Within ML-r2SCAN and HSE06, BeGaAlGeN4 (I-4, #82) is found to have a static permittivity of 9.0.

Within ML-r2SCAN+U, La2TeO6 (C2/c, #15) is found to have a static permittivity of 15.3.

P2F7 (P2_1/m, #11) was studied in ML-r2SCAN and r2SCAN+rVV10, where its static permittivity equals 5.01.

Within ML-PBEsol+U, LiMn2O4 (I41/amd) is found to have a static permittivity of 12.8.

K2CuAs (Cmcm, #63) was studied in ML-r2SCAN+rVV10, where its static permittivity equals 10.3.

Within ML-DFT (r2SCAN), SmZr2F11 (P-4, #81) is found to have a static permittivity of 9.8.

SrZrSi3O9 (P-6c2, #188) was studied in ML-DFT (r2SCAN), where its static permittivity equals 8.2.

Within ML-hybrid DFT (HSE06), monoclinic YO(OH) is found to have a static permittivity of 13.7.

Within ML-DFT (r2SCAN), Mg2Zn4Ge3Te12 (P2_1, #4) is found to have a static permittivity of 11.4.

K3VO3Se (P-1, #2) was studied in ML-DFT (r2SCAN), where its static permittivity equals 6.9.

Dy2O3 (R-3c, #167) was studied in ML-r2SCANh, where its static permittivity equals 14.4.

Mg2V4ZnCd2O15 (P-1, #2) was studied in ML-r2SCAN and HSE06, where its static permittivity equals 10.9.

BiInWO6 (Pna21) was studied in ML-DFT (r2SCAN), where its static permittivity equals 43.9.

Within ML-DFT (r2SCAN), Hf3TiO8 (P1, #1) is found to have a static permittivity of 25.3.

Within ML-r2SCAN and r2SCAN+rVV10, SrCa2Se3 (Immm, #71) is found to have a static permittivity of 11.0.

Within ML-HSE06+D3, As2Os3SeS2N4 (P1, #1) is found to have a static permittivity of 17.0.